compound	symmetry	method	result
RhGa12Al6	#2	ML-r2SCAN	Drude plasma frequency 5.12 eV
Cr3Ge2	#127	ML-r2SCAN	r2SCAN plasma frequency 2.44 eV
CoNi6Fe	#123	ML-r2SCAN	Drude plasma frequency 6.26 eV
La2Pt4AgSi3	#115	ML-r2SCAN	Drude plasma frequency 4.16 eV
TiV4W3	#115	ML-r2SCAN, from the Fermi surface	average Drude plasma frequency 5.13 eV
La12Fe5C15	#189	ML-r2SCAN	Drude plasma frequency 1.24 eV
LaGeSbO	#129	ML-r2SCAN	Drude plasma frequency 3.42 eV
PtMn4Al2	#139	ML-r2SCAN	Drude plasma frequency 2.93 eV
Ti6FeAl2	#2	ML-r2SCAN	Drude plasma frequency 1.72 eV
ZrTi2Ru	#123	ML-r2SCAN	Drude plasma frequency 4.28 eV
Sr6IrPd2Au	P212121	ML-r2SCAN	Drude plasma frequency 1.80 eV
YCrP	P-62m	ML-r2SCAN	Drude plasma frequency 2.04 eV
Ca2Ag4CuAl3	#115	ML-r2SCAN	Drude plasma frequency 5.66 eV
Ge5Ir6AuO19	#5	ML-r2SCAN	Drude plasma frequency 1.01 eV
Ti2WSi6	P6222	ML-r2SCAN	Drude plasma frequency 2.98 eV
HfNbMn4	#164	ML-r2SCAN	Drude plasma frequency 1.69 eV
NbIr5	#12	ML-r2SCAN	Drude plasma frequency 5.47 eV
CaMnP2	P4/nmm	ML-r2SCAN	Drude plasma frequency 3.95 eV
Rh4CuSi3	P4/mmm	ML-r2SCAN	Drude plasma frequency 4.69 eV
Cu3Zn2In2	C2/m	ML-r2SCAN	Drude plasma frequency 7.59 eV
Zr2CO	#123	ML-r2SCAN	Drude plasma frequency 6.87 eV
YIr3	#221	ML-r2SCAN	Drude plasma frequency 6.03 eV
Ta2MoHg6	#12	ML-r2SCAN+rVV10	Drude plasma frequency 3.52 eV
RuNi3	#139	ML-r2SCAN	Drude plasma frequency 5.05 eV